{"compound": "LaFe3Cu2", "space_group": "P6/mmm", "method": "ML-DFT (r2SCAN)", "free-carrier plasma frequency [eV]": 3.40}
{"compound": "Ca2 Rh4 Sn3", "space_group": "C2/m", "method": "ML-DFT (r2SCAN)", "free-carrier plasma frequency [eV]": 3.44}